Task: estimate the ML-r2SCAN meta-GGA result for RuAuZn₂ (P4/mmm).
Answer: spin polarisation of current 11 %

Task: estimate the ML-r2SCAN meta-GGA result for MnCu₅NiO₁₂ (Pmc2₁).
Answer: spin polarisation of current 34 %

Q: What does ML-r2SCAN meta-GGA give for Sc₂Mo (Cmcm)?
A: The spin polarisation of current is 2 %.

Task: estimate the ML-r2SCAN meta-GGA result for Co₃CuGe₃W₃N (Cm).
Answer: spin polarisation of current 4 %

Q: What does ML-r2SCAN meta-GGA give for Y3Mg18V5Ru4Rh2 (Fm-3m)?
A: The spin polarisation of current is -5 %.

Task: estimate the ML-r2SCAN meta-GGA result for YRuFeP₂ (I4̄m2).
Answer: spin polarisation of current 8 %

Task: estimate the ML-r2SCAN meta-GGA result for Si2Ni3Ag5IrS13 (R3).
Answer: spin polarisation of current 91 %

Task: estimate the ML-r2SCAN meta-GGA result for La2Co3Si (R-3m).
Answer: spin polarisation of current 17 %